# Predictions of a model fitted to DFT (not calculations)

Calculations on Ba9Tm2B6O22 in P-1 with ML-r²SCAN yield a hole mass of 9.9 m_e. Calculations on Al₀.₄₈Si₀.₁₈Ba₀.₁₇Sc₀.₁₇O₁.₅₀₅ glass with ML-r²SCAN+rVV10 (remark: a learned potential made the glass) yield a Young's modulus of 87 GPa. With ML-RPBE, we obtain for the (013) surface of Zr3As2 in Pnma an adsorption energy of H by RPBE of -1.20 eV. With ML-r²SCAN, we obtain for a Sc₅Si₃/Si (001) Schottky junction, with Er segregated at the interface an interface energy of 0.51 J/m². With ML-r²SCAN, we obtain for a LaCu₂/Si (001) Schottky junction, with Zn segregated at the interface an interface energy of -0.43 J/m². Calculations on a Zr₂Rh/AlGaSb₂ (110) Schottky junction with ML-r²SCAN yield an interface energy of 0.03 J/m². Calculations on orthorhombic Al₄Ge₃Sb₄PtO₂₄ in Cmm2 with ML-r²SCAN+rVV10, averaged at 300 K yield a mean hole mass of 1.99 mₑ. Calculations on rhombohedral SrNiPt₃O₈ in R-3m (T = 300 K) with ML-r²SCAN+U yield an isotopically pure lattice thermal conductivity of 15.3 W/(m K).